Machine-learning estimates, not calculations

Calculations on a single Cl atom replacing C with a single Br atom replacing C as its nearest neighbour in 4H-SiC in P63mc with ML-estimated HSE06 (remark: shallow levels aren't counted) yield a (+2/+1) level measured from the valence band maximum of 2.21 eV.

With estimated HSE06, we obtain for a N atom occupying an O site next to a Sb atom occupying a Zn site in wurtzite ZnO in P63mc (remark: shallow levels aren't counted) a ε(+2/+1) referenced to the valence band edge of 2.13 eV.

Calculations on the first-neighbour pair formed by Mg substituting for Mo and one Ta atom in place of a host Mo atom in bulk 2H-MoS2 with ML-estimated HSE06 (remark: shallow levels aren't counted) yield a thermodynamic -2/-3 level above the valence band of 1.18 eV.

Calculations on Be in place of one Hf atom next to P replacing an O atom in HfZrO4 in Pc (an ordered alloy) with surrogate HSE06 (remark: shallow levels aren't counted) yield a +5/+3 ionization level above the VBM of 1.57 eV.

Calculations on Ta on Zr's site next to interstitial N in monoclinic ZrO2 in P21/c with ML-HSE06 (remark: shallow levels aren't counted) yield a position of the +2/0 level above the VBM of 2.29 eV.

With surrogate HSE06, we obtain for W on Hf's site next to interstitial Li in monoclinic HfO2 (remark: shallow levels aren't counted) a 0/-2 level relative to the VBM of 5.14 eV.

With ML-predicted HSE06, we obtain for a complex of a Cu interstitial and interstitial N in α-quartz SiO2 (remark: shallow levels aren't counted) a position of the +1/0 level above the VBM of 3.03 eV.

Calculations on the O vacancy in the first coordination shell of the Cu_i defect in α-Al2O3 in R-3c with ML-estimated HSE06 (remark: shallow levels aren't counted) yield a +2/+1 charge-state transition energy above the VBM of 3.01 eV.

With ML-predicted HSE06, we obtain for the In_C-Na_i pair in diamond (C) (remark: shallow levels aren't counted) a thermodynamic charge transition level (+1/0) from the valence band of 0.75 eV.

Calculations on a Ga_i interstitial beside interstitial C in 3C-GaP with ML-HSE06 (remark: shallow levels aren't counted) yield a (0/-1) level measured from the valence band maximum of 1.44 eV.

Calculations on F on the O sublattice as a nearest neighbour of Fe at a site normally held by La in hexagonal La2O3 with ML-predicted HSE06 (remark: shallow levels aren't counted) yield a position of the 0/-2 level above the VBM of 4.53 eV.

With ML-predicted HSE06, we obtain for the 1NN complex of Cl occupying one N site with substitutional P on the Ga site in wurtzite GaN (remark: shallow levels aren't counted) a +2/0 level, VBM-referenced of 3.02 eV.

With ML-HSE06, we obtain for the nearest-neighbour pair of one Na atom in an interstitial position and one Na atom in place of a host B atom in h-BN in P63/mmc (remark: shallow levels aren't counted) a 0/-1 thermodynamic level (from VBM) of 1.74 eV.

Calculations on a single Fe interstitial directly beside C occupying one N site in sinoite (Si2N2O) with ML-estimated HSE06 (remark: shallow levels aren't counted) yield a transition level above valence band (+2/+1) of 0.18 eV.

With ML-estimated HSE06, we obtain for a nearest-neighbor pair of tungsten on the yttrium site and substitutional iron on the yttrium sublattice in cubic Y2O3 (remark: shallow levels aren't counted) a transition level above valence band (+4/+3) of 0.17 eV.

Calculations on a S_As substitution next to yttrium replacing a boron atom in zinc-blende BAs with ML-estimated HSE06 (remark: shallow levels aren't counted) yield a +1/-1 ionization level above the VBM of 1.64 eV.

Calculations on a nearest-neighbor pair of a Ru_Si substitution and bismuth in place of one silicon atom in silicon with estimated HSE06 (remark: shallow levels aren't counted) yield a transition level above valence band (0/-1) of 1 eV.

Calculations on In on La's site next to interstitial K in rhombohedral LaAlO3 in R-3c with surrogate HSE06 (remark: shallow levels aren't counted) yield a thermodynamic +1/-1 level above the valence band of 5.3 eV.

With surrogate HSE06, we obtain for a nearest-neighbor pair of a Fe atom at an interstitial site and a Zn atom occupying a Si site in zircon, ZrSiO4 (remark: shallow levels aren't counted) an energy of the -1/-2 transition above the valence band top of 5.19 eV.

With ML-estimated HSE06, we obtain for Al on Ce's site next to interstitial Ce in fluorite CeO2 (remark: shallow levels aren't counted) a thermodynamic charge transition level (+3/+2) from the valence band of 0.56 eV.

With ML-HSE06, we obtain for a sodium atom occupying a zinc site paired with zirconium substituting for indium in InGaZnO4 in P2/m (an ordered alloy) (remark: shallow levels aren't counted) a transition level for +1/0 relative to the VBM of 0.15 eV.

Calculations on a nearest-neighbor pair of interstitial N and Te in place of one As atom in CuAu-I ordered InGaAs2 (an ordered alloy) with surrogate HSE06 (remark: shallow levels aren't counted) yield an energy of the +1/0 transition above the valence band top of 0.03 eV.

Calculations on the 1NN complex of Mn substituting for Zn with substitutional I on the S site in zinc-blende ZnS with ML-estimated HSE06 (remark: shallow levels aren't counted) yield a location of ε(+1/0) above the valence band edge of 2.02 eV.

With estimated HSE06, we obtain for the Li_Ti-H_i pair in rutile TiO2 (remark: shallow levels aren't counted) a transition level for 0/-2 relative to the VBM of 0.82 eV.